Estimates, from a fitted model

For each compound: ML-estimated specific resistance [μΩ·cm]; ML-estimated formation enthalpy [eV/atom]; ML-estimated melting point T_m [kelvin]; ML-estimated volume per atom [Å³]
B$_2$Ni = 25 -0.15 1700 7.7
Ca$_2$Eu$_3$Si$_7$ = 170 -0.60 1400 23
LaNi$_2$P$_2$C = 90 -0.76 1600 14.6
Ca$_5$MnAl$_3$ = 90 -0.23 1000 27
Mg$_{0.1902}$Au$_2$Pb$_{0.7608}$ = 42 -0.12 940 19.8
Ni$_3$Ge$_2$S$_2$ = 50 -0.39 1000 14.6
Rh$_2$In$_8$Se = 160 -0.35 960 23
P0.25Sb0.75 = 80 -0.01 810 27
Mn$_2$Ge = 230 -0.18 1200 13.6
VPtP = 300 -0.72 1600 13.7
Cu$_5$Te$_3$ = 90 -0.15 1100 19.5
Al$_2$Pd = 8 -0.65 1500 16.7
Sr$_3$NaO = 53 -1.16 1000 36
NbNi$_{0.2}$Co$_{0.8}$B$_2$ = 57 -0.62 2200 9.7
BaAl$_9$Ga$_2$ = 30 -0.20 1200 20
HfVTaTiFeC$_5$ = 130 -0.62 2500 10.5
FeTa4S8 = 310 -1.15 1700 17.7
Mo$_{0.79}$Ta$_{0.21}$ = 6.5 -0.12 2800 16.0
Re0.92Ir0.08C1.007 = 57 -0.06 2600 10.5
La$_{0.64}$Gd$_{0.36}$As = 190 -1.66 2100 27
FeHg$_3$S = 170 -0.14 710 21
Y2Cu2In = 54 -0.42 1200 21
LaHoSi$_3$ = 52 -0.77 1800 21
CaCo$_2$B$_2$C = 36 -0.35 1700 10.9